# Learned estimates of DFT results for known or invented materials (not simulated directly)

At the ML-r2SCAN meta-GGA level, crystalline OsPt on amorphous HfO2 (remark: a learned potential made the glass) shows a unrelaxed work of separation of 1.60 J/m².
According to ML-r2SCAN meta-GGA, amorphous HfO₂ with a Zn₃Co metal gate, with 7 interfacial O atoms per nm² (remark: a learned potential made the glass) has a unrelaxed work of separation of 3.10 J/m².